Task: estimate the ML-DFT-r2SCAN result for Cs$_2$ZnAsRuF$_{15}$ [P2$_1$, #4].
Answer: d(log moment)/d(log volume) 0.0

Task: estimate the ML-DFT-r2SCAN result for MnFe$_2$Pt$_9$ [P4/mmm, #123].
Answer: Poisson ratio 0.33

Task: estimate the ML-r2SCAN shifted to the HSE06 gap result for K$_3$Mg$_2$Cl$_2$F$_5$ [I4/mmm, #139].
Answer: birefringence in the long-wavelength limit 0.012

Q: What does ML-DFT-r2SCAN give for LiBi(GeO$_3$)$_2$ [R$\bar{3}$, #148]?
A: The splitting of the top two valence bands is 1.03 eV.

Task: estimate the ML-DFT-r2SCAN result for MgNb$_2$Ir$_3$ [P4/mmm, #123].
Answer: transverse speed of sound 2.5 km s⁻¹

Task: estimate the ML-r2SCAN+rVV10 result for C$_8$H$_7$N$_3$O$_4$ [P$\bar{1}$, #2].
Answer: mass density 1.7 g/cm³

Q: What does ML-r2SCAN shifted to the HSE06 gap give for Hf$_2$AlGa$_3$O$_8$ [Cm, #8]?
A: The long-wavelength refractive index is 2.1.

Q: What does ML-DFT-HSE06 give for MgCd$_2$S$_3$ [Imm2, #44]?
A: The clamped-ion polarisability is 19 Å³ per formula unit.

Q: What does ML-r2SCAN+rVV10 give for La$_3$NiSnS$_7$ [P6$_3$, #173]?
A: The θ$_D$ is 265 K.

Task: estimate the ML-r2SCAN+U result for Mn$_3$NbP$_6$Te$_2$O$_{24}$ [P1, #1].
Answer: valence band DOS mass 11 m₀

Task: estimate the ML-r2SCAN+U result for NiAl$_2$O$_5$ [C2/m, #12].
Answer: energy separation to the next valence band of the same spin 0.11 eV

Task: estimate the ML-r2SCAN+SOC result for RbLiPbS$_2$ [C2/m, #12].
Answer: valence-band spin-splitting constant 0.000 eV Å

Q: What does ML-r2SCAN+rVV10 give for Na$_2$CaSrCl$_6$ [R3, #146]?
A: The energy difference between the first and second conduction bands is 0.7 eV.

Task: estimate the ML-DFT-r2SCAN result for TaMo3Ga2C2 [P3m1].
Answer: reflectance dip wavelength 512 nm

Task: estimate the ML-DFT-r2SCAN result for Ti$_5$Ga [Cmmm, #65].
Answer: C$_{11}$ 153 GPa

Task: estimate the ML-DFT-r2SCAN result for Li$_2$Tm$_3$Ge$_2$AuSeS$_9$ [P2$_1$, #4] (remark: 4f levels left out).
Answer: pressure derivative of the band gap -38 meV/GPa